formula	space group	method	remark	highest-frequency Γ mode without LO–TO splitting [cm⁻¹]
SrDy2O4	Pnma, No. 62	ML-PBE0	without LO-TO splitting	626